Surrogate-model predictions

Compound & Method & Remark & Ideal work of separation [J/m2] \\
\hline
Si (110)/ZnSnP$_{2}$ (110) interface & ML-predicted r²SCAN+rVV10 & - & 2.48 \\
CsICl$_{2}$ (01$\bar{1}$2)/NaF (100) interface & ML-predicted r²SCAN+rVV10 & - & 0.16 \\
hexagonal Co (10$\bar{1}$1)/TmMg (100) interface & ML-predicted r²SCAN+rVV10 & - & 3.33 \\
P42/mnm CoF2(100) on F-43m BP(100) & ML-predicted r²SCAN+rVV10 & - & 1.85 \\
C2/m Pt3Si(11-1) on R3m MoS2(0001) & ML-predicted r²SCAN+rVV10 & this method failed a lab check: work of separation & 1.14 \\
VB (010)/PdSe$_{2}$ (001) interface & ML-predicted r²SCAN+rVV10 & this method failed a lab check: work of separation & 2.99 \\
ThSe (100)/PtGe$_{2}$ (110) interface & ML-predicted r²SCAN+rVV10 & - & 1.88 \\
P63/mmc MgMoN2(0001) on R-3 MnTiO3(01-12) & ML-predicted r²SCAN+rVV10 & - & 2.29 \\
Ni$_{3}$S$_{2}$ (01$\bar{1}$2)/BaTe$_{2}$ (112) interface & ML-predicted r²SCAN+rVV10 & this method failed a lab check: work of separation & 1.41 \\
Mg (0001)/ZrGe$_{2}$ (021) interface & ML-predicted r²SCAN+rVV10 & - & 1.6 \\
P6/mmm HfB2(11-20) on Ama2 Sr2SnS4(100) & ML-predicted r²SCAN+rVV10 & this method failed a lab check: work of separation & 1.26 \\
BaMg$_{2}$Sb$_{2}$ (0001)/Bi$_{2}$Se$_{3}$ (0001) interface & ML-predicted r²SCAN+rVV10 & - & 0.4 \\
body-centered cubic W (110)/PbCl$_{2}$ (001) interface & ML-predicted r²SCAN+rVV10 & this method failed a lab check: work of separation & 0.93 \\
RbErS$_{2}$ (10$\bar{1}$4)/SrAgP (0001) interface & ML-predicted r²SCAN+rVV10 & - & 0.89 \\
PdCu$_{3}$ (110)/YGa$_{2}$ (11$\bar{2}$0) interface & ML-predicted r²SCAN+rVV10 & - & 3.07 \\
GeSb$_{2}$Te$_{4}$ (0001)/ZnGeO$_{3}$ (0001) interface & ML-predicted r²SCAN+rVV10 & - & 0.43 \\